ML-r2SCAN meta-GGA predicts that Si5In3 in Cmmm has a width of the photon-energy range with hyperbolic dispersion of 0.00 eV.

ML-r2SCAN meta-GGA gives Ba2Pd3PtSn4 in P-4m2 a reflectance at a wavelength of 450 nm of 40 %.

ML-r2SCAN meta-GGA predicts that TiMnRh2 in Fm-3m has a density of states at the Fermi energy including spin-orbit interaction of 0.22 per eV per atom.

ML-r2SCAN+U predicts that CsVO5P in P2_12_12_1 has a paramagnetic Curie–Weiss temperature of 1 K.